Machine-learning estimates, not calculations

When Cr2O3(10-11) on a ZnWO4(010) substrate is calculated with estimated r2SCAN+rVV10, the W_sep is 0.8 J m-2.
We ran estimated r2SCAN+rVV10 on V3Si(100) on a CuAu3(100) substrate and found that its W_sep is 3.72 J m-2.
We ran estimated r2SCAN+rVV10 on NbRu(101) on a Bi2Te3(0001) substrate (remark: this method failed a lab check: work of separation) and found that its W_sep is 1.98 J m-2.
When LiTl(100) on a V(110) substrate is calculated with estimated r2SCAN+rVV10, the W_sep is 2.48 J m-2.